Learned estimates of DFT results for possibly hypothetical materials (not calculations).

ML-r2SCAN gives the nickel–silicon anti-site defect pair in ZrNi2Si2 (space group I4/mmm) (charge: 0) a swap energy ΔE_swap for two nearby atoms of 2.19 eV.